Formula  Symmetry  Functional  Shear modulus [GPa]
triclinic NbCsSbCl4F11  P-1, triclinic  ML-r²SCAN+rVV10  5.7
trigonal Tl2Nb4C3  P-3m1, trigonal  ML-r²SCAN  69
trigonal Zn8Co  P-3m1, trigonal  ML-r²SCAN  42.6
tetragonal Ti6SrGe2  P4/mmm, tetragonal  ML-r²SCAN  48.5